Surrogate-model predictions

Compound; Theory; Remark; Ideal work of separation [J m⁻²]
W₂C(101)/RbO(001) junction; estimated r2SCAN+rVV10; this method failed a lab check: work of separation; 0.4
LuIr₂(100)/ScS(100) junction; estimated r2SCAN+rVV10; -; 2.5
Mg(101̄0)/CuBSe₂(101) junction; estimated r2SCAN+rVV10; this method failed a lab check: work of separation; 1.1
CuGaS₂(101)/SnO₂(100) junction; estimated r2SCAN+rVV10; -; 1.1
P63/mmc Be(10-11) on I-42d CuGaSe2(110); estimated r2SCAN+rVV10; this method failed a lab check: work of separation; 1.1
CuAl(101̄)/PtCoO₂(0001) junction; estimated r2SCAN+rVV10; -; 5.7
Sc₅Si₃(0001)/Bi₂O₂Te(101) junction; estimated r2SCAN+rVV10; this method failed a lab check: work of separation; 2.8
LaZn(111)/CoSn(202̄1) junction; estimated r2SCAN+rVV10; -; 2.5
ferroelectric orthorhombic ZrO₂(210)/BaGeF₆(112̄0) junction; estimated r2SCAN+rVV10; -; 0.6
Ti(0001) on Pd2Si(0001) (Fe2P structure); estimated r2SCAN+rVV10; this method has passed no lab check, and failed one on pairs that react; 4
Pm-3m FeNi3(110) on Im-3m Na(100); estimated r2SCAN+rVV10; -; 1.4
NiGe(101)/LaTaO₄(100) junction; estimated r2SCAN+rVV10; this method failed a lab check: work of separation; 1